Output of a DFT surrogate for known or invented materials (not calculations)

At the ML-r2SCAN with HSE06 band edges level, molybdenum mononitride on top of silicon(100) (remark: this method failed a lab check) shows a φBn of 0.5 eV.
According to ML-r2SCAN+rVV10 on a learned potential's paths, interstitial Si (Si_{i}) diffusion in LaSiP3 (space group P2_1/c) (ion charge: 3, path: the easiest) has an activation barrier for hopping of 0.8 eV.
At the ML-r2SCAN+rVV10 level, a neutral missing Pb atom in Cs3PbCl7 (space group P4/mbm) (Pb-rich conditions) shows a defect formation energy of 5.8 eV.
According to ML-DFT (r2SCAN), tin(II) sulfate (space group Cmcm) has a heat of formation of -1.4 eV/atom.
At the ML-r2SCAN+rVV10 level, an aluminum(111) coating on VSi-ended trivanadium silicide (001) (A15 type) (remark: this method failed a lab check) shows an interfacial work of separation of 3.3 J/m^2.
According to ML-DD-RSH-CAM, V on Y's site in YOF (space group P4/nmm) (remark: further charges may be stable) has a (1-/0) thermodynamic transition level above the valence band edge of 4.8 eV.
According to ML-r2SCAN+rVV10, Rb2GeS2 (space group Ibam) (remark: without LO-TO splitting) has a highest phonon wavenumber at q = 0 (without LO–TO splitting) of 345 cm⁻¹.
At the ML-r2SCAN with HSE06 band edges level, Pt2Te3 on top of indium arsenide (100) (remark: this method failed a lab check) shows a φBn of -0.2 eV.